Learned estimates of DFT results for known or invented materials:

Compound; Symmetry; Method; Predicted SOC-corrected band gap [eV]
CrRu2Ir; Imm2; ML-r²SCAN; 0.00